Q: What does ML-r²SCAN with HSE06's shift give for W20.9Ti4.6Ba1.3O73.2 glass (remark: a learned potential made the glass; this method failed a lab check)?
A: The predicted Tauc gap is 4.05 eV.

Q: What does ML-r²SCAN with HSE06 band edges give for ErPt2 on F-terminated diamond(111) (remark: this method failed a lab check; 4f levels left out)?
A: The Schottky barrier height for electrons is 0.48 eV.

Q: What does ML-r2SCAN meta-GGA give for Sc4CuZnNb2 intermetallic (R-3m)?
A: The modulus of elasticity in shear is 36.3 GPa.

Q: What does ML-r²SCAN with HSE06's shift give for GeAsTe glass (atomic ratio Ge:As:Te = 25:39:36) (remark: a learned potential made the glass; this method failed a lab check)?
A: The predicted Tauc gap is 0.63 eV.

Task: estimate the ML-r²SCAN+rVV10 with HSE06 band edges result for cubic Nb3Ge (111) deposited on rhombohedral GaBO3 (10-11) (remark: this method failed a lab check).
Answer: Schottky barrier height for electrons 1.69 eV

Q: What does ML-r2SCAN meta-GGA give for a (21-31)-oriented surface of lutetium rhodium germanide (Lu2Rh3Ge) (R-3m)?
A: The work function is 3.68 eV.

Q: What does ML-r2SCAN meta-GGA give for the interface between Al3Sb and a-HfSiO4, with 2 O/nm² at the interface (remark: a learned potential made the glass; this method failed a lab check)?
A: The EWF is 3.96 eV.

Q: What does ML-HSE06 with spin–orbit coupling give for Hg0.3125Mg0.6875Te/Hg0.375Cd0.625S0.25Te0.75 on CdTe(110) (remark: this method failed a lab check)?
A: The valence-band offset (first layer minus the second layer) is -0.34 eV.

Q: What does ML-r²SCAN+rVV10 give for Pb2TeO4(SO4) (I-4)?
A: The modulus of elasticity in shear is 21.8 GPa.

Q: What does ML-r²SCAN+rVV10 give for barium holmium telluride (BaHo2Te4) (Pnma)?
A: The bulk modulus B is 44.8 GPa.

Q: What does ML-r²SCAN with HSE06 band edges give for an Al_Se center in MnAl2SeS3 (P1) (under the most favorable growth conditions for the defect) (remark: further charges may be stable)?
A: The formation energy with the Fermi level at midgap is 3.31 eV.

Task: estimate the ML-r2SCAN meta-GGA result for Sm3Mg6FePd18 intermetallic (P1).
Answer: electron-phonon resistivity at 300 K 21.2 μΩ-cm

Task: estimate the ML-r2SCAN meta-GGA result for an amorphous SiO2/HfO2 gate stack with 50% Eu–50% Sr oxide dipole layer (remark: a learned potential made the glass; this method failed a lab check; the HfO2 is largely crystalline).
Answer: shift in threshold voltage -0.844 V

Q: What does ML-r²SCAN with HSE06 band edges give for a LaIr2/AlN (10-10) stack (remark: this method failed a lab check)?
A: The Schottky barrier height for electrons is 3.21 eV.

Task: estimate the ML-r²SCAN+rVV10 with HSE06 band edges result for trigonal CaCd2P2 (0001) on top of cubic Si (110), coincidence cell 4.
Answer: valence-band offset (film minus the substrate) -0.03 eV

Q: What does ML-r²SCAN+rVV10 give for the NbPd2Se3 bilayer (remark: this method failed a lab check)?
A: The work of separation is 0.380 J/m2.

Task: estimate the ML-r²SCAN with HSE06's shift result for amorphous Ge57Te14S29 (remark: a learned potential made the glass; this method failed a lab check).
Answer: predicted Tauc gap 0.48 eV

Task: estimate the ML-r²SCAN+rVV10 result for In16.2Sn12.3Zr7.6O64 glass (remark: a learned potential made the glass).
Answer: modulus of elasticity 119 GPa

Task: estimate the ML-r²SCAN+rVV10 result for Ta14.5Nb8.3Bi8O69.1 glass (remark: a learned potential made the glass).
Answer: density (d) 6.98 g/cm^3

Q: What does ML-r²SCAN with HSE06 band edges give for a V_F center in strontium magnesium fluoride (SrMgF4) (Cmc21) (remark: further charges may be stable)?
A: The donor level (0/1+) above Ev is 7.67 eV.

Task: estimate the ML-r2SCAN meta-GGA result for Zr2(AsO4)2(SO4) (Cc).
Answer: electron band mass 7.0 m_0

Task: estimate the ML-r²SCAN with HSE06 band edges result for a Si_i center in Ga2Si2O7 (C2/m) (remark: further charges may be stable).
Answer: donor level (0/1+) above Ev 4.52 eV

Q: What does ML-r²SCAN+rVV10 with HSE06 band edges give for cubic RuTe2 (100) on top of cubic BaSnO3 (100), coincidence cell 4?
A: The valence-band offset (film minus the substrate) is 0.86 eV.

Task: estimate the ML-HSE06 with spin–orbit coupling result for the In0.375Ga0.625As0.375Sb0.625/Al0.9375In0.0625Sb heterojunction (substrate: In0.125Al0.875Sb(001)) (remark: this method failed a lab check).
Answer: conduction-band offset (second layer minus the first layer) 1.07 eV